Surrogate-model predictions

estimated r²SCAN+rVV10 predicts that the orthorhombic AuSn4(010)/fcc Rh(111) interface has an interfacial work of separation of 2.98 J m⁻². estimated r²SCAN+rVV10 gives R-3m RbTmO2(10-14) on R-3m MgCN2(01-12) an interfacial work of separation of 0.74 J m⁻².